Surrogate-model predictions

* zinc-blende SiGe [F-43m], vacancy of Ge next to interstitial Li, an ordered alloy: ML-HSE06 neutral complex dissociation energy 1.61 eV
* wurtzite GaN, Ge on Ga's site next to Ta on Ga's site: estimated HSE06 fixed-charge binding energy for Ge_Ga(+1) + Ta_Ga(+2) → Ge_Ga–Ta_Ga(+3) -0.88 eV
* bixbyite Y2O3, B at a site normally held by Y with one Be atom in place of a host Y atom as its nearest neighbour: ML-predicted HSE06 (remark: shallow levels aren't counted) transition level for -1/-2 relative to the VBM 5.3 eV
* corundum (Al2O3), Fe on Al's site next to Zn on Al's site: ML-estimated HSE06 (remark: shallow levels aren't counted) transition level above valence band (-1/-2) 4.78 eV
* monoclinic ZrO2, Al_Zr-Mn_i pair: ML-HSE06 binding energy (positive if they attract) (Al_Zr(-1) + Mn_i(+4) → Al_Zr–Mn_i(+3)) 2.09 eV
* ferroelectric orthorhombic HfO2, nearest-neighbour configuration of substitutional Nb on the Hf site and a vacant O site: surrogate HSE06 binding energy of the +2 complex 0.38 eV
* β-Si3N4 [P63/m], 1NN complex of Ge substituting for Si with Ga occupying one Si site: ML-predicted HSE06 fixed-charge binding energy (q = -3) -0.85 eV
* 2H-MoS2, Re substituting for Mo adjacent to the vanadium interstitial: estimated DFT-HSE06 (remark: shallow levels aren't counted) trap level E_t − E_v (3+/2+) 0.05 eV
* wurtzite BeO, Br substituting for O paired with Cl replacing an O atom: ML-HSE06 Fermi-level-dependent binding energy at mid-gap -0.34 eV
* SiC [P63mc], interstitially diffusing Co, q = +1, 4H: estimated r2SCAN migration barrier 2.19 eV
* anatase TiO2, Ni in interstitial configuration in charge state +4: estimated HSE06 migration enthalpy 1.23 eV
* diamond-cubic Ge [Fd-3m], substitutional sulfur on the germanium sublattice next to an oxygen atom at an interstitial site: surrogate HSE06 (remark: shallow levels aren't counted) location of ε(+2/+1) above the valence band edge 0.28 eV